# Surrogate-model predictions for known or invented materials (not simulated directly)

When the NSc3Th(010) surface [C2/m] is calculated with ML-r²SCAN, the γ_surf is 1.25 J/m².
When the BeSb2Si(001) surface [I-42d] is calculated with ML-r2SCAN+rVV10, the γ_surf is 1.03 J/m².